Approximate values: calculated results with some random noise added.

At the approximate HSE06 level, the migration barrier (in all three dimensions) for interstitial hydrogen diffusion in scandia (Sc2O3) (Ia-3, bixbyite, charge state -1) is about 1.6 eV.
Turning to interstitial bromine diffusion in tin monoxide (SnO) (P4/nmm, tetragonal, charge state +1), the approximate r2SCAN migration barrier (within the (0 0 1) plane) amounts to 1.21 eV.
For interstitial aluminum diffusion in germanium (Ge) (Fd-3m, diamond-cubic, charge state +1), the approximate r2SCAN migration barrier (in all three dimensions) is about 1.19 eV.
Next is interstitial calcium diffusion in hafnia (HfO2) (Pca21, polar orthorhombic, charge state +2) (remark: r2SCAN's barrier changed by +0.47 eV from the smaller supercell to the larger, so it may not be converged in the cell's size), where approximate r2SCAN puts the migration barrier (along [0 0 1]) at about 2.15 eV.
With exchange and correlation described by approximate r2SCAN, the migration barrier (in all three dimensions) for vanadium migration by the interstitial mechanism in SiGe (F-43m, ordered zinc-blende, charge +2, unpaired electrons: 3) is about 1.8 eV.
For interstitial argon diffusion in titanium dioxide (TiO2) (I41/amd, anatase, charge state 0), the migration barrier (in all three dimensions) at the approximate HSE06 level of theory is about 0.46 eV.
Applied to interstitial silicon diffusion in gallium arsenide (GaAs) (F-43m, zinc-blende, charge state +2), approximate HSE06 gives the migration barrier (in all three dimensions) as 0.8 eV.
Approximate HSE06 migration barrier (within the (0 0 1) plane) for diffusion of the Zn_Be-V_Be complex in beryllium oxide (BeO) (P63mc, wurtzite, charge state -2): about 1.8 eV.
This section concerns Al migration by the interstitial mechanism in YF3 (Pnma, orthorhombic, charge +1), whose migration barrier (along [0 1 0]) in approximate r2SCAN is about 0.9 eV.
For interstitial zinc diffusion in zirconium dioxide (ZrO2) (P42/nmc, tetragonal, charge state 0) (remark: The r2SCAN search in the smaller supercell gave a path whose top lies 0.3 eV above this path's highest saddle in that same cell; With this defect the whole of the smaller supercell can distort from the tetragonal structure, and fall in r2SCAN by 1.5 eV; The lowest form's or the saddle's largest moves, in the smaller cell and then in HSE06, add up to over 0.8 Å, so HSE06's value is less sure), the migration barrier (within the (0 0 1) plane) at the approximate r2SCAN level of theory is about 1.36 eV.
